Estimates, from a fitted model

The ML-estimated bandgap of Ba₂Mn₄.₂Zn₂.₈F₁₈ at room temperature is 5.33 eV.
Parameter used for Cs₃Sb₀.₀₆Bi₁.₉₄Cl₉ — ML-estimated band gap: 2.8 electron volts
Answer: the room-temperature ML-estimated band gap of Y₀.₁La₁.₉Zr₂O₇ is 5.09 electron-volts.
Room-temperature ML-estimated bandgap of RbAs₃O₈: 4.02 eV
Input parameters for ErRbS₄Si: ML-estimated bandgap = 3.74 eV
Exercise 4. Use the fact that the ML-estimated fundamental gap of InSiAgSe₄ is 2.53 eV.
Sample: Ag5CsS3. Known ML-estimated E_g: 1.1 eV.
Thanks — so K2ReCl5.64Br0.36 has an ML-estimated energy gap of 2.00 eV, right?